Output of a DFT surrogate for known or invented materials (not first-principles results).

[ML-r2SCAN] tetragonal ordered Ti0.4Hf2.6W2 [#139], neutral Hf monovacancy: change of the net moment by a vacancy = 0.002 μB
[ML-r2SCANh] monoclinic Cu2Ta2O7 [#15], neutral O monovacancy: change of the net moment by a vacancy = 0.648 μB
[ML-r2SCAN+U] rhombohedral Hg3V2O8 [#166], neutral O monovacancy: change of the net moment by a vacancy = 0.001 μB
[ML-r2SCAN+U] triclinic Ca4Ti4O11 [#1], neutral O monovacancy: change of the net moment by a vacancy = 0.015 μB